tetragonal lithium ytterbium oxide(103) (I4₁/amd), from the bulk band edges
functional: ML-r2SCAN
ionization potential: 4.55 eV

NaNb3O8 (Ibam), Cl on O's site
functional: ML-HSE06
remark: further charges may be stable
(+/0) thermodynamic transition level above the valence band edge: 3.63 eV

tetragonal SrSnSb₂(111) (I4/mcm)
functional: ML-r2SCAN+rVV10
surface energy γ: 0.61 J m⁻²

orthorhombic NaCaHoI₄Cl₂ (Pnma)
functional: ML-r2SCAN+rVV10
remark: without LO-TO splitting
highest optical phonon frequency at Γ: 261 cm⁻¹

Ti₂AlC(0001)/LaOCl(001) junction
functional: ML-r2SCAN+rVV10
remark: this method failed a lab check
work per unit area to separate the interface into two free surfaces: 1.22 J m⁻²

Ga4SiO8 (C2/m), (001) surface, from the bulk band edges
functional: ML-r2SCAN
ionization potential: 8.52 eV

Ge(111)–La₂Ni₃ interface
functional: ML-r2SCAN with HSE06 band edges
remark: this method failed a lab check
electron injection barrier: 0.49 eV

tetragonal ScPd₁₂Pb₃(001) (P4/mmm)
functional: ML-RPBE
energy of nitrogen adsorption with the revised Perdew–Burke–Ernzerhof (RPBE) functional: 0.76 eV

crystalline AgW on amorphous ZrO2 with 2 O/nm² between them
functional: ML-r2SCAN
remark: a learned potential made the glass
rigid work of separation: 2.41 J m⁻²

Pd in Mo at 550 K
functional: ML-r2SCAN
Gibbs energy of GB segregation: -1.18 eV

non-crystalline 72SiO₂-20GeO₂-8MgO (mol%)
functional: ML-r2SCAN+rVV10
remark: a learned potential made the glass
formation energy per atom (E_form): -2.70 eV per atom

orthorhombic FrTiO(PO₄) (Pna2₁)
functional: ML-r2SCAN
effective mass (holes): 6.0 m_e

tetragonal MgAl₂SnP₄(102) (I4̄2m)
functional: ML-r2SCAN
surface energy γ: 0.93 J m⁻²

trigonal Sr₃Mg₂Cu₂As₄ (P3̄m1), phosphorus on the arsenic site (PAs), at the chemical potential limit most favorable to the defect
functional: ML-r2SCAN with HSE06 band edges
remark: further charges may be stable
defect formation energy with EF halfway between the VBM and CBM: 0.14 eV

non-crystalline 60.8SiO₂-26.6Ta₂O₅-12.7SrO (mol%)
functional: ML-r2SCAN
remark: a learned potential made the glass
formation energy per atom (ΔEf): -2.99 eV per atom

Re(0001) on Al2SiO5(001) (andalusite structure)
functional: ML-r2SCAN+rVV10 with HSE06 band edges
electron injection barrier: 3.58 eV